formula	symmetry	functional	Drude plasma frequency [eV]
MnAu5Bi	P4/mmm	ML-DFT (r2SCAN)	5.46
Zr6VBi2	P-62m	ML-DFT (r2SCAN)	1.76
Y4GeSbS2	P2/m	ML-r2SCAN+rVV10	3.64
NiSi	P-6m2	ML-DFT (r2SCAN)	6.22
Y4In2SbPd14Rh	I-42d	ML-DFT (r2SCAN)	2.56
Ge2PtRh2Au2	P-3	ML-DFT (r2SCAN)	4.05
Sc6Ga2B	C2/m	ML-DFT (r2SCAN)	1.98
Sc6Ti3B9Ru2Rh4	Cm	ML-DFT (r2SCAN)	2.34